Al2LaZr (P4/mmm) was studied in ML-r2SCAN, where its permittivity at 633 nm (ε2) equals 23.9.
Within ML-r2SCAN, As2Ca2OSr2(103) surface (I4/mmm) (from the bulk band edges) is found to have an electron affinity of 1.15 eV.
Within ML-r²SCAN+rVV10, B2F8Zn (C2/m) is found to have a hole density of states mass of 15.3 m_e.
Within ML-r2SCAN, Bi27CaTa6Zr20 (R-3m) is found to have a Young's modulus of 111 GPa.
Within ML-r2SCAN, GaGe2V2 (Cmce) is found to have a states at Fermi level with spin-orbit coupling of 0.385 per eV per atom.
Within ML-r²SCAN+rVV10 and r²SCAN, Ca3MgTe4 (P4/mmm) is found to have a highest polar longitudinal frequency of 243 cm-1.
KLiO7P2Zn (Pmc2_1) was studied in ML-r2SCAN, where its vibrational free energy (1000 K) equals -187 meV/atom.
Within ML-HSE06, CuGeMgO2S2Tl (P-1) is found to have a predicted least direct gap with spin-orbit coupling of 2.39 eV.